These calculated values have been blurred a little, so none is exact

Within approximate HSE06 hybrid DFT, Cl on C's site next to interstitial N in 4H-SiC (P63mc) is found to have a (0/-1) defect level above the top of the valence band of 3.27 eV.
Within approximate HSE06 hybrid DFT, an aluminum-for-zirconium substitution next to a titanium-for-hafnium substitution (AlZr–TiHf) in ordered Hf0.5Zr0.5O2 (Pc, #7) (an ordered alloy) (remark: the host may rearrange around Al_Zr–Ti_Hf(+1)) is found to have a (+1/0) defect level above the top of the valence band of 0.56 eV.
Within approximate HSE06 hybrid DFT, a calcium-for-zirconium substitution next to a chlorine-for-oxygen substitution (CaZr–ClO) in monoclinic ZrO2 (P2_1/c, #14) (remark: the host may rearrange around Ca_Zr–Cl_O(+2); a lower state of Ca_Zr–Cl_O(+2) may be missing; the host may rearrange around Ca_Zr–Cl_O(+1)) is found to have a (+2/+1) defect level above the top of the valence band of 0.41 eV.
Within approximate HSE06 hybrid DFT, an interstitial fluorine atom next to an interstitial hydrogen atom (F_{i}–H_{i}) in wurtzite GaN (remark: F_i–H_i can rearrange into a lower defect) is found to have a (+1/0) defect level above the top of the valence band of 0.12 eV.
Within approximate HSE06 hybrid DFT, a tungsten-for-molybdenum substitution next to the molybdenum vacancy (WMo–VMo) in 2H-MoS2 (P6_3/mmc, #194) is found to have a (-1/-2) defect level above the top of the valence band of 1.18 eV.
Within approximate HSE06 hybrid DFT, Si on In's site next to a vacancy of In in zinc-blende InP (F-43m) (remark: Si_In–v_In can rearrange into a lower defect) is found to have a (0/-1) defect level above the top of the valence band of 0.47 eV.
Within approximate HSE06 hybrid DFT, O on As's site next to Zn on Ga's site in zinc-blende GaAs (F-43m) (remark: the host may rearrange around O_As–Zn_Ga(-2); at or just beyond a band edge in HSE06) is found to have a (0/-2) defect level above the top of the valence band of 1.22 eV.
Within approximate HSE06 hybrid DFT, a magnesium-for-scandium substitution next to a magnesium-for-scandium substitution (MgSc–MgSc) in cubic Sc2O3 (Ia-3, #206) (remark: the host may rearrange around Mg_Sc–Mg_Sc(+1)) is found to have a (+1/0) defect level above the top of the valence band of 0.85 eV.
A nitrogen-for-oxygen substitution next to a titanium-for-gallium substitution (NO–TiGa) in monoclinic Ga2O3 was studied in approximate HSE06 hybrid DFT, where its (+1/0) defect level above the top of the valence band equals 1.9 eV.
Substitutional gold next to substitutional antimony (AuSi–SbSi) in diamond cubic Si was studied in approximate HSE06 hybrid DFT, where its (+1/0) defect level above the top of the valence band equals 0.19 eV.
Within approximate HSE06 hybrid DFT, a fluorine-for-oxygen substitution next to a nitrogen-for-oxygen substitution (FO–NO) in InGaZnO4 (P2/m, #10) (an ordered alloy) is found to have a (+3/+1) defect level above the top of the valence band of 0.46 eV.
The tungsten vacancy next to an interstitial hydrogen atom (V_{W}–H_{i}) in 2H-WSe2 was studied in approximate HSE06 hybrid DFT, where its (0/-1) defect level above the top of the valence band equals 0.39 eV.